Surrogate-model predictions

crystal, functional, remark, W_sep [J m⁻²]
hexagonal lanthanum fluoride selenide (0001) with a rhombohedral SnSb2Te4(0001) overlayer, ML-predicted r2SCAN+rVV10, -, 0.33
cubic germanium telluride (100) with a fcc platinum(100) overlayer, ML-predicted r2SCAN+rVV10, this method failed a lab check: work of separation, 2.98
orthorhombic La3TaO7(100) with a scheelite-type CaZnF4(001) overlayer, ML-predicted r2SCAN+rVV10, -, 0.58
hexagonal niobium diboride (10-11) with a B2 TiRe(111) overlayer, ML-predicted r2SCAN+rVV10, -, 4.15
trigonal BaMg2Bi2(10-11) with a tetragonal Zr5Te4(110) overlayer, ML-predicted r2SCAN+rVV10, this method failed a lab check: work of separation, 0.65
hexagonal ZrNi3(0001) with a cubic YMg(110) overlayer, ML-predicted r2SCAN+rVV10, -, 3.11
tetragonal AlInP2(112) [zincblende (110)] with a hexagonal technetium(10-10) overlayer, ML-predicted r2SCAN+rVV10, this method failed a lab check: work of separation, 2.61
antimony(0001) in contact with B-terminated titanium diboride (0001), ML-predicted r2SCAN+rVV10, "this method has passed no lab check, and failed one on pairs that react", 1.4